# Predictions of a model fitted to DFT for materials that may not exist (not first-principles results)

Calculations on a S-site vacancy (V_S) in ordered Mg0.5Zn0.5S (space group Pna21) with ML-r²SCAN+rVV10 with HSE06 band edges (remark: further charges may be stable) yield a (0/-1) defect level above the top of the valence band of 3.7 eV.

With ML-HSE06, we obtain for Nb on the W site (Nb_W) in W3Te2Se4 (space group P-6m2) (remark: further charges may be stable) a (0/-1) defect level above the top of the valence band of 0.1 eV.